Estimates, from a fitted model

For each compound: ML-estimated atomic volume [Å³]; ML-estimated Debye temperature [K]; ML-estimated formation energy [eV/at.]; ML-estimated incompressibility [GPa]
Li₂Mg₅Pt₄O₁₄ = 10.6, 428, -1.83, 143
BaO₈Tl₄V₂ (#72) = 18.4, 195, -1.97, 39.9
C₄H₇ClISeO = 13.8, 190, -0.22, 10.3
Na₃Nb₂Ag₃O₈ = 13.9, 294, -1.89, 74
YSn4Mn = 23, 243, -0.38, 65
BaWTi₄O₁₀ (#130) = 12.3, 455, -3.12, 129
MnCu₃H₆I₂O₆ = 12.9, 253, -0.99, 38.9
IrH₉Br₂O₇ = 11.4, 241, -0.76, 19.2